Rough figures, taken from calculations and perturbed at random.

For the cubic CdSe(110)/orthorhombic CaCl2(010) heterointerface, we find the approximate r2SCAN+rVV10 with HSE06 band edges barrier height for electrons going from CaCl2 to CdSe to be -3.26 eV.
The barrier height for electrons going from C to La2Hf2O7 obtained with approximate r2SCAN+rVV10 with HSE06 band edges for the cubic La2Hf2O7(110)/cubic C(110) heterointerface is -0.92 eV.
The value we adopt for the approximate r2SCAN+rVV10 with HSE06 band edges barrier height for electrons going from C to LuN of the rock-salt LuN(100)/cubic C(100) heterointerface is -4.4 eV.
Density functional theory with approximate r2SCAN+rVV10 with HSE06 band edges puts the barrier height for electrons going from Na3OCl to P for the orthorhombic P(010)/antiperovskite Na3OCl(100) heterointerface at about -1.63 eV.
Entry for the triclinic In4Sn3O12(01-1)/cubic HfO2(111) heterointerface: approximate r2SCAN+rVV10 with HSE06 band edges barrier height for electrons going from HfO2 to In4Sn3O12 = -2.98 eV.
Based on approximate r2SCAN+rVV10 with HSE06 band edges, the barrier height for electrons going from Sr2GeSe4 to ZnGeP2 for the tetragonal ZnGeP2(110)/γ-Sr2GeSe4(100) heterointerface is estimated at -0.20 eV.
